These calculated values have been blurred a little, so none is exact

{"compound": "α-quartz SiO2", "space_group": "P3221", "system": "As on Si's site next to C on O's site", "method": "approximate hybrid DFT (HSE06)", "remark": "As_Si–C_O(-3) has rearranged away from the named sites; the host may rearrange around As_Si–C_O(-3); As_Si–C_O(-3) may not be converged; As_Si–C_O can rearrange into a lower defect", "E_b (isolated defects minus complex) for (As_{Si}-C_{O})[3−] formed from As_{Si}[−] + C_{O}[2−] [eV]": -0.84}